formula & symmetry & theory & ρ0λ product [×10⁻¹⁶ Ω m²] \\
\hline
BaCu2Ge2 & P21/m & ML-r²SCAN & 15.2 \\
Fe4GeSi & P3m1 & ML-r²SCAN & 12.2 \\
Zr3Al & Pm-3n & ML-r²SCAN & 12.8 \\
Sr3Co2Si3 & C2/m & ML-r²SCAN & 29.0 \\